Surrogate-model predictions for possibly hypothetical materials:

| formula | symmetry | case | theory | remark | result |
|---|---|---|---|---|---|
| ordered GeSe0.2S0.8 | Cmc2_1 | - | ML-r²SCAN | - | modulus of rigidity 15 GPa |
| Ti2Pd3 on β-Ga2O3(100) | - | - | ML-r2SCAN with HSE06 band edges | this method failed a lab check | n-type Schottky barrier height 0.2 eV |
| La3Rh7Au2 | R-3m | - | ML-r²SCAN | - | E_form -0.6 eV per atom |
| amorphous Y42Ti28Si20W10 oxide | - | - | ML-r2SCAN+rVV10 | a learned potential made the glass | Young's modulus (Y) 97 GPa |
| melt-quenched amorphous Al0.54Si0.46O0.883N0.565 | - | - | ML-r²SCAN | a learned potential made the glass | predicted band gap including tail states 3.4 eV |
| Mg8NiCu2 | C2/m | - | ML-r²SCAN | - | E_form 0.0 eV per atom |
| Ni(100)–single-layer MoSe2 interface | - | - | ML-r2SCAN+rVV10 | - | unrelaxed separation energy per unit area 1.4 J m-2 |
| MnNbO | P4/nmm | - | ML-GGA-PBEsol | - | E_form -1.2 eV per atom |
| BaIn8 | I4/mmm | - | ML-r²SCAN | - | modulus of rigidity 8 GPa |
| Sc3MoIr8Al4 | Pm-3m | - | ML-r2SCAN, quasi-harmonic to first order | - | mean linear thermal expansion coefficient at 300 K from r2SCAN 8 ppm/K |
| crystalline Pt3Nb on amorphous Al2O3 with 7 O/nm² between them | - | - | ML-r²SCAN | a learned potential made the glass | unrelaxed interfacial separation energy per unit area 2.7 J m-2 |
| In2Ga2B2Sb3P3 | Cc | - | ML-r2SCANh | without LO-TO splitting | highest-frequency Γ mode without LO–TO splitting 696 cm^-1 |
| melt-quenched amorphous 89.5ZnO–5.3Al2O3–5.3TiO2 (mol%) | - | - | ML-r2SCAN+rVV10 | a learned potential made the glass | formation energy per atom (E_form) -1.9 eV per atom |
| CdBiZnO2(AsO4) | Pnma | (101) surface | ML-r²SCAN | - | VBM depth below vacuum 6.1 eV |
| hexagonal Ru(10-10) with an orthorhombic perovskite LaCrO3(100) overlayer | - | - | ML-r2SCAN+rVV10 | this method failed a lab check | W_sep 2.4 J m-2 |
| Sr6GeO2 | C2/m | - | ML-HSE06 | - | predicted band-gap energy 0.0 eV |
| Ca2SeF2 | P-3m1 | - | ML-HSE06 | - | predicted band-gap energy 4.0 eV |
| Rb3SbSe4 | Pnma | - | ML-r2SCAN+rVV10 | - | E_form -1.0 eV per atom |
| CdS–Al0.6875Ga0.3125As0.875P0.125 heterointerface, pseudomorphic on CdS0.6875Se0.3125(001) | - | - | ML-HSE06 with spin–orbit coupling | this method failed a lab check | conduction-band offset (Al0.6875Ga0.3125As0.875P0.125 minus CdS) 0.7 eV |
| crystalline Zr3GaN4/a-Al2O3 | - | - | ML-r²SCAN | a learned potential made the glass; this method failed a lab check | effective metal work function 3.8 eV |
| SrAu2O4 | I4_1/a | substitutional iron impurity at the strontium site | ML-HSE06 | further charges may be stable | acceptor ionization energy (-1/0) 2.9 eV |
| amorphous Si71Ta23Al6 oxynitride with 40% N | - | - | an ML model of a learned potential | - | mass density 4.0 g/cm^3 |
| AsPO2N2 | I4_1md | temperature: 300 | ML-r²SCAN | - | isotope-pure κph at T = 300 K, averaged over directions (BTE, r2SCAN) 11 W/m-K |
| melt-quenched amorphous 41.2Al2O3–34.2In2O3–24.6MgO (mol%) | - | - | ML-r2SCAN+rVV10 | a learned potential made the glass | Young's modulus (Y) 124 GPa |